O2Sc4Zr9 (No. 165) by ML-DFT (r2SCAN) → heat of formation -0.82 eV atom⁻¹